Machine-learning estimates, not calculations

Formula, Functional, Remark, Result
film of cubic Mo3Ge (111) on β-Co (100), surrogate r2SCAN+rVV10, -, work of separation per unit area 4.1 J/m^2
F-43m ScNiBi(100) on Pm-3m BaZrO3(100), surrogate r2SCAN+rVV10, -, work of separation per unit area 1.62 J/m^2
film of trigonal Ti2O (0001) on rhombohedral RbIO3 (11-20), surrogate r2SCAN+rVV10, this method failed a lab check: work of separation, work of separation per unit area 6.87 J/m^2
film of hexagonal Nb2AlC (0001) on hexagonal Cd (0001), surrogate r2SCAN+rVV10, -, work of separation per unit area 3.43 J/m^2
film of orthorhombic NiSi (001) on cubic LuMg (100), surrogate r2SCAN+rVV10, -, work of separation per unit area 3.79 J/m^2
film of orthorhombic WP2 (010) on trigonal SiO2 (10-10), surrogate r2SCAN+rVV10, this method failed a lab check: work of separation, work of separation per unit area 1.66 J/m^2
film of C11b TaNi2 (001) on tetragonal Ba3SiO5 (001), surrogate r2SCAN+rVV10, this method failed a lab check: work of separation, work of separation per unit area 1.23 J/m^2
film of cubic Pd3Sn (111) on tetragonal Ba2Nb5O9 (001), surrogate r2SCAN+rVV10, -, work of separation per unit area 1.44 J/m^2
film of pyrochlore Bi2Ir2O7 (100) on scheelite-type CaZnF4 (001), surrogate r2SCAN+rVV10, this method failed a lab check: work of separation, work of separation per unit area 0.62 J/m^2
P63/mmc Sm(0001) on Fd-3m LaMg2(111), surrogate r2SCAN+rVV10, -, work of separation per unit area 1.84 J/m^2
rutile-structured ZnF2 (110) covered by La (111), surrogate r2SCAN+rVV10, this method failed a lab check: a work of adhesion's change between two substrates, interface separation energy 2.15 J/m^2
film of orthorhombic HfTe5 (010) on tetragonal TiAl3 (101), surrogate r2SCAN+rVV10, -, work of separation per unit area 1.14 J/m^2
film of cubic CoGa (111) on monoclinic MnPS3 (001), surrogate r2SCAN+rVV10, this method failed a lab check: work of separation, work of separation per unit area 1.43 J/m^2
film of tetragonal Si3Ge (112) [diamond structure (110)] on tetragonal ZnF2 (100), surrogate r2SCAN+rVV10, -, work of separation per unit area 1.55 J/m^2
I4/mmm TaNi2(110) on R-3m RbLuS2(10-14), surrogate r2SCAN+rVV10, this method failed a lab check: work of separation, work of separation per unit area 1.29 J/m^2
film of hexagonal Tc (10-11) on orthorhombic VB (111), surrogate r2SCAN+rVV10, -, work of separation per unit area 5.65 J/m^2
film of B2 HoHg (100) on face-centered cubic Pd (111), surrogate r2SCAN+rVV10, -, work of separation per unit area 4.38 J/m^2
film of MgCu2-type YNi2 (110) on orthorhombic Ti9Se2 (100), surrogate r2SCAN+rVV10, -, work of separation per unit area 3.87 J/m^2
film of Cu3Au-type HfIr3 (100) on cubic HfW2 (111), surrogate r2SCAN+rVV10, -, work of separation per unit area 6.8 J/m^2
SiO2 (101) (α-cristobalite type) covered by Ir (111), surrogate r2SCAN+rVV10, this method failed a lab check: a work of adhesion's change between two substrates, interface separation energy 0.42 J/m^2
film of face-centered cubic Au (110) on tetragonal MgSiAs2 (001), surrogate r2SCAN+rVV10, this method failed a lab check: work of separation, work of separation per unit area 1.97 J/m^2
film of orthorhombic Y4C5 (100) on body-centered cubic Li (100), surrogate r2SCAN+rVV10, -, work of separation per unit area 1.41 J/m^2
film of rhombohedral Bi3Se4 (0001) on monoclinic CuAl (001), surrogate r2SCAN+rVV10, -, work of separation per unit area 1.23 J/m^2
R-3 ZnSnF6(01-12) on P63mc GaN(10-10), surrogate r2SCAN+rVV10, -, work of separation per unit area 0.83 J/m^2